Machine-learning estimates, not calculations

crystal  symmetry  system  method  remark  result
alpha-quartz SiO2  -  empty O lattice site with Sn on the Si sublattice as its nearest neighbour  ML-HSE06  -  binding energy evaluated at the valence band's top 1.24 eV
polar orthorhombic HfO2  Pca21  Mo-on-Hf substitution adjacent to an extra F atom between lattice sites  ML-estimated HSE06  shallow levels aren't counted  location of ε(0/-1) above the valence band edge 3.44 eV
argutite (GeO2)  -  Ta_Ge-Zn_Ge complex  ML-estimated HSE06  -  binding energy of the -1 complex 1.19 eV
wurtzite GaN  -  substitutional B on the Ga site immediately neighbouring B at a site normally held by Ga  ML-HSE06  -  equilibrium binding energy at mid-gap -0.05 eV
zinc-blende InP  F-43m  Ti occupying one In site paired with Cl at a site normally held by P at nearest-neighbour distance  ML-estimated HSE06  shallow levels aren't counted  +2/+1 level, VBM-referenced 0.88 eV
wurtzite AlN  P63mc  substitutional I on the N sublattice next to substitutional Si on the Al sublattice  surrogate HSE06  -  binding energy (Fermi level at the conduction band's bottom) 1.71 eV
AlAs  F-43m  Ca interstitial carrying total charge +2, zinc-blende  ML-predicted r2SCAN  -  migration barrier 1.53 eV
tetragonal SnO  -  complex of Cd substituting for Sn and a Cu atom at an interstitial site  ML-HSE06  shallow levels aren't counted  transition level above valence band (+1/-1) 0.16 eV
rhombohedral LaAlO3  -  Pd_int with charge +1  surrogate r2SCAN  -  long-range migration barrier 1.18 eV
4H-SiC  -  Bi on Si's site next to O on Si's site  estimated HSE06  -  pair binding energy at total charge +2 0.2 eV
rock-salt MgO  -  diffusing Cl interstitials [+3]  surrogate r2SCAN  -  diffusion barrier 1.54 eV
wurtzite ZnO  P63mc  N at a site normally held by O with Sc on the Zn sublattice as its nearest neighbour  ML-predicted HSE06  shallow levels aren't counted  thermodynamic charge transition level (+1/0) from the valence band 0.7 eV
θ-Al2O3  C2/m  Cu_i defect as a nearest neighbour of an interstitial C atom  ML-HSE06  shallow levels aren't counted  transition level above valence band (+5/+4) 0.02 eV
cuprite red copper oxide  -  pair made of magnesium at the copper position and a vanadium interstitial  estimated hybrid DFT (HSE06)  -  binding energy E_b for Mg_Cu× + vanadiumᵢ• -> (Mg_Cu–vanadiumᵢ)• (positive if bound) 1.07 eV
ZnTe  -  Zn-site Zr with an adjacent Zn vacancy [-2], zinc-blende  ML-predicted r2SCAN  -  migration barrier 1.47 eV
diamond  -  O on C's site next to interstitial C  ML-HSE06  shallow levels aren't counted  energy of the 0/-1 transition above the valence band top 3.72 eV